Rough figures, taken from calculations and perturbed at random

Calculations on Ti on Hf's site next to interstitial F in monoclinic HfO2 with approximate HSE06 (remark: Ti_Hf–F_i can rearrange into a lower defect) yield a ε(-2/-3) − E_V of 5.28 eV.
With approximate HSE06, we obtain for the N_C substitutional defect next to substitutional Al on the C site in diamond (C) a thermodynamic charge transition level (0/-1) from the valence band of 4.98 eV.
Calculations on As at a Si site paired with C replacing an O atom in α-quartz SiO2 with approximate HSE06 (remark: As_Si–C_O can rearrange into a lower defect) yield a 0/-1 thermodynamic level (from VBM) of 4.74 eV.
Calculations on the 1NN complex of C at a site normally held by B with substitutional S on the N site in cubic BN with approximate HSE06 (remark: C_B–S_N can rearrange into a lower defect) yield a thermodynamic charge transition level (+2/+1) from the valence band of 4.23 eV.
Calculations on a Cl atom occupying an O site next to an O vacancy in corundum (Al2O3) with approximate HSE06 yield a transition level above valence band (+3/+2) of 3.41 eV.
With approximate HSE06, we obtain for interstitial O next to Sn occupying one In site in InGaZnO4 in P2/m (an ordered alloy) a transition level above valence band (+2/+1) of 0.16 eV.
With approximate HSE06, we obtain for a complex of substitutional Nb on the Sn site and the Sn monovacancy at nearest-neighbour separation in rutile SnO2 (remark: Nb_Sn–v_Sn(+1) can rearrange into a lower defect; the host may rearrange around Nb_Sn–v_Sn(+1); the host may rearrange around Nb_Sn–v_Sn(0); Nb_Sn–v_Sn can rearrange into a lower defect) a location of ε(+1/0) above the valence band edge of 1.35 eV.
With approximate HSE06, we obtain for the 1NN complex of F at an interstitial site with N substituting for O in bixbyite In2O3 in Ia-3 (remark: N_O–F_i(+1) can rearrange into a lower defect; the host may rearrange around N_O–F_i(+1); N_O–F_i(0) can rearrange into a lower defect; the host may rearrange around N_O–F_i(0); N_O–F_i can rearrange into a lower defect) a transition level above valence band (+1/0) of 2.38 eV.
With approximate HSE06, we obtain for substitutional Si on the C site and O at an interstitial site on neighbouring sites in 4H-SiC in P63mc a (0/-2) level measured from the valence band maximum of 2.71 eV.
Calculations on one Y atom in place of a host Zr atom immediately neighbouring substitutional Ti on the Hf site in HfZrO4 in Pc (an ordered alloy) with approximate HSE06 yield a position of the -1/-2 level above the VBM of 4.59 eV.
With approximate HSE06, we obtain for a nearest-neighbor pair of substitutional Ga on the Sn sublattice and Ga substituting for Sn in alpha-SnO a transition level above valence band (0/-2) of 1.15 eV.
Calculations on F at an interstitial site and F at an interstitial site side by side in CaF2 in Fm-3m with approximate HSE06 yield a thermodynamic +1/0 level above the valence band of 1.43 eV.
Calculations on the La_Zr substitutional defect with La on the Zr sublattice as its nearest neighbour in zircon-type ZrSiO4 with approximate HSE06 yield a ε(0/-1) above the valence band maximum of 0.44 eV.
Calculations on the O vacancy adjacent to Mg occupying one Zr site in monoclinic ZrO2 in P21/c with approximate HSE06 (remark: the host may rearrange around Mg_Zr–v_O(+2)) yield a ε(+2/0) above the valence band maximum of 1.05 eV.
Calculations on a nearest-neighbor pair of a Si_As substitution and silicon replacing an arsenic atom in zinc-blende GaAs with approximate HSE06 yield a thermodynamic charge transition level (0/-1) from the valence band of -0.51 eV.
With approximate HSE06, we obtain for a nearest-neighbor pair of a missing oxygen atom and yttrium substituting for lanthanum in hexagonal La2O3 a +1/0 charge-state transition energy above the VBM of 4.22 eV.